A fitted model's guesses for possibly hypothetical materials:

Calculations on KAuS2 [I-42d] with ML-r2SCAN yield a wavenumber of the highest-lying longitudinal polar phonon of 357 1/cm.
With ML-r²SCAN and r²SCAN+rVV10, we obtain for orthorhombic Bi₂Te₂S [Imm2, No. 44] a wavenumber of the highest-lying longitudinal polar phonon of 254 1/cm.
With ML-r²SCAN+rVV10 and r²SCAN, we obtain for trigonal Sr₂CaF₆ [P3̄m1, No. 164] a wavenumber of the highest-lying longitudinal polar phonon of 452 1/cm.
Calculations on monoclinic ordered SiTe₀.₅S₁.₅ [Cm, No. 8] with ML-r²SCAN and r²SCAN+rVV10 yield a wavenumber of the highest-lying longitudinal polar phonon of 608 1/cm.